Surrogate-model predictions

* I41/amd Zr9S2(001) on P4132 Nb3Al2C(100): ML-r2SCAN+rVV10 W_sep 4.11 J m⁻²